Rough figures, taken from calculations and perturbed at random.

In approximate DFT-r2SCAN, the shift of the band offsets (Ge less Si) associated with Pb in place of Ge or Si at the interface of Ge on Si(110) (1.59×10¹⁴ per cm²) is about -0.02 eV.
Method: approximate DFT-r2SCAN; property: migration barrier (in all three dimensions); structure: V_Co-mediated In_Co diffusion in hcp Co (P63/mmc, hexagonal); value: 1.75 eV.
For 1L-ZrNCl/1L-MoSe2 (remark: this method failed a lab check: barrier for holes), approximate r2SCAN+rVV10 with HSE06 band edges gives the hole barrier from the lower sheet into the upper as about 1.79 eV.
Question: For GaAs0.625Sb0.375/In0.5625Al0.125Ga0.3125As0.875Sb0.125 on GaAs0.625Sb0.375(001), what is the electron barrier from the first layer into the second in approximate HSE06 + spin-orbit coupling? Answer: about -0.01 eV.
We report the approximate r2SCAN+rVV10 with HSE06 band edges electron barrier from the lower sheet into the upper for 1L-BN/1L-PtO2 as about 4.10 eV.
The table lists the approximate r2SCAN+rVV10 with HSE06 band edges electron barrier from the lower sheet into the upper for 1L-PtTeS/1L-MoTe2 (remark: unreliable, as it has next to no gap) as -1.12 eV.
The entry for As_N at the Al0.25Ga0.75N/GaN(0001) interface (2.85 x 10^14 cm^-2) records the approximate DFT-HSE06 segregation energy (from the interior of Al0.25Ga0.75N) as about -0.4 eV.
Here the conduction offset (film less substrate) for C(111) [Fd-3m] on a Bi2Te3(0001) [R-3m] substrate is given by approximate r2SCAN+rVV10 with HSE06 band edges as about 4.2 eV.
Approximate HSE06 + spin-orbit coupling electron barrier from the first layer into the second for the InAs/MgSe0.875Te0.125 heterojunction, (110) orientation, at the in-plane lattice constant of InAs (remark: this method failed a lab check: barrier for electrons): 1.27 eV.
Method: approximate DFT-r2SCAN; property: segregation energy (from the interior of In0.5Al0.5As); structure: Sc in place of Al or In at the interface of In0.5Al0.5As on InP(001) (1.43×10¹⁴ per cm²); value: about -0.2 eV.
